Estimates, from a fitted model

# ML-estimated Debye temperature [kelvin]; ML-estimated enthalpy of formation [eV/at.]; ML-estimated heat conductivity [W m⁻¹ K⁻¹]; ML-estimated modulus of compression [gigapascals]
Cu2NiAs2 is 270 -0.15 15.2 107
Cu6P5Pd2 is 280 -0.23 15.0 119
Ge3Pd is 300 -0.22 18.3 108
Sr2CuTe0.24W0.76O6 is 370 -2.44 2.30 136
PrZrDyO is 250 -1.54 8.4 80
Ba0.12Ca0.88Cu3P is 320 -0.47 25.1 87
NiAs3 is 330 -0.19 16.2 109
LaMoPO0.94F0.06 is 330 -2.07 4.32 111
In2Cu2Ce is 220 -0.35 18.2 76
NiPdFeCoGa4 is 330 -0.39 16.4 157
cubic Ni2ZrGe [Fm-3m] is 330 -0.69 8.1 156
cubic CoHoSb [F-43m] is 280 -0.76 2.20 103
Co0.9375Ni0.3125Ge is 400 -0.23 14.2 169
Li0.3Ta0.25Sb0.75S2 is 230 -0.65 0.87 30.7
Mg2Mo is 380 0.09 18.8 77
Sn2SiO4 is 310 -2.13 2.79 39.1
FeH4 is 610 0.10 9.9 60
GeNi4Ti is 410 -0.43 7.9 190
AlCoV2 is 510 -0.35 27.6 165
SrB3Pt is 440 -0.54 24.4 144
Pd2LaO4 is 370 -1.82 4.36 158
LaPO3 is 390 -3.23 3.21 102
cubic Ba1.8Ca0.2FeReO6 [Fm-3m] is 360 -2.44 2.33 153
Ti0.98Zr0.02FeCo0.25Sb is 390 -0.51 8.3 136
BaCo2Sb9 is 250 -0.29 2.09 75
Sr2Cr3P2O2 is 370 -1.61 3.56 85
NiBAsO [P4/nmm] is 330 -0.93 14.8 83
ReAlGe is 470 -0.31 10.2 189
cubic Ba0.92Ni4Sb5.2Sn6.8 [Im-3] is 260 -0.32 17.3 85
Mg2YRh9 is 330 -0.31 21.4 172
Ba0.92Pd4Sb4.96Sn7.04 is 220 -0.44 11.0 78
TaHfSb4 is 290 -0.42 7.3 100